Estimated by a model fitted to DFT

When Ni on Hf's site next to Zr on Hf's site in monoclinic HfO2 [P21/c] is calculated with estimated HSE06, the charge-neutral pair binding energy is 0.02 eV.

When S on the Si sublattice with Cl substituting for C as its nearest neighbour in 4H-SiC [P63mc] is calculated with ML-HSE06, the charge-neutral pair binding energy is 2.29 eV.

We ran estimated HSE06 on Na at an interstitial site adjacent to Y occupying one Si site in α-quartz SiO2 and found that its binding energy of the -2 complex is 0.2 eV.